Predictions of a model fitted to DFT for real and hypothetical materials:

When orthorhombic Rh3Zn2Ge (Cmmm) is calculated with ML-r²SCAN, the B0 is 205 GPa.
When tetragonal Zn4RuFe5 (P4/mmm) is calculated with ML-r²SCAN, the B0 is 143 GPa.
When monoclinic Zr10Ti6Al9O (C2/c) is calculated with ML-r2SCAN+U, the B0 is 117 GPa.
We ran ML-r²SCAN on tetragonal SrIn2Si2Ni5Ge5 (P4/mmm) and found that its B0 is 103 GPa.
We ran ML-r2SCAN+U on EuGdCuGeO6 (P213) and found that its B0 is 144 GPa.
When tetragonal Hf4MnCoMo2N4 (P4mm) is calculated with ML-r²SCAN, the B0 is 238 GPa.
We ran ML-r²SCAN on BaGe2O4 (P-1) and found that its B0 is 48.5 GPa.
We ran ML-r²SCAN on Cd2ZnTe3 (Imm2) and found that its B0 is 43.2 GPa.
We ran ML-r2SCAN+U on phenacite-type lithium zinc vanadate and found that its B0 is 74 GPa.
We ran ML-GGA-PBEsol on cubic hafnium dodecaboride (Fm-3m) and found that its B0 is 246 GPa.
When hexagonal DyAuSi (P-6m2) is calculated with ML-r²SCAN, the B0 is 111 GPa.
We ran ML-r²SCAN on monoclinic Ru2Si2O7 (C2/m) and found that its B0 is 201 GPa.